Output of a DFT surrogate

## HfScN₂ (#194)
ML-DFT-r2SCAN results
second-order elastic constant C13: 123 GPa

## Ru₃Pt (#59)
ML-DFT-r2SCAN results
second-order elastic constant C13: 195 GPa